These calculated values have been blurred a little, so none is exact

With approximate hybrid DFT (HSE06), we obtain for the complex formed by a F interstitial and substitutional C on the N site in wurtzite gallium(III) nitride (space group P6$_{3}$mc) (remark: C_N–F_i(+1) can rearrange into a lower defect; the host may rearrange around C_N–F_i(+1); C_N–F_i can rearrange into a lower defect; the host may rearrange around C_N(+3); F_i can rearrange into a lower defect) an E$_{b}$ for p-type limit, E$_{F}$ = E$_{v}$ (> 0 is attractive) of 2.07 eV.
Calculations on N on O's site next to Y on Hf's site in HfZrO4 (space group Pc) (an ordered alloy) with approximate hybrid DFT (HSE06) yield an E$_{b}$ for neutral pair from neutral constituents (> 0 is attractive) of 1.46 eV.
Calculations on Mg on Ga's site next to interstitial H in zinc-blende GaAs (space group F-43m) with approximate hybrid DFT (HSE06) yield an E$_{b}$ for neutral pair from neutral constituents (> 0 is attractive) of 2.34 eV.
Calculations on Sr on Hf's site next to Sr on Hf's site in monoclinic HfO2 (space group P21/c) with approximate hybrid DFT (HSE06) (remark: the host may rearrange around Sr_Hf–Sr_Hf(0); the host may rearrange around Sr_Hf(0)) yield an E$_{b}$ for neutral pair from neutral constituents (> 0 is attractive) of 1.26 eV.